Students should remember that Mn2.66Rh5B1.7Si0.3 has an ML-estimated hardness of 17 GPa.
The ML-estimated band gap of trigonal YAgO2 (P3m1) is roughly 3.97 eV.
"W2N","ML-estimated bulk modulus","450 GPa"
Typical ML-estimated linear thermal expansion coefficient of K3Sc5Se5Si2: 22 ppm/K
Does anyone have the ML-estimated elastic constant C11 of Cs6Ba4TiSb2As4 handy?
It's 35.0 gigapascals.
Key facts about Ag7As0.8Pt0.2S6
• ML-estimated fundamental gap: 0.59 electron-volts
Subject: ErSiNi2B2 ML-estimated C44
Hi, the value is 80 GPa.
hexagonal KLiCr0.7S0.3O4 (P63) datasheet
ML-estimated refraction index (typ.): 1.68
Hi all, just a reminder that the ML-estimated C44 of cubic Te0.04S0.96As (Fm-3m) is 10.2 GPa.
Input parameters for NaCoAs: ML-estimated volume modulus = 43.2 GPa
The standard ML-estimated band-gap energy of Rb2Zn3Se4 is 3.0 eV.
Correction: the ML-estimated band gap of GeS0.6Te0.4 is 1.16 eV.